Estimates for ideal, clean interfaces

| Formula | Method | Work of separation [J/m2] |
|---|---|---|
| V(100) [Im-3m]/NiSb2(101) [Pnnm] | ML-predicted r²SCAN+rVV10 | 2.8 |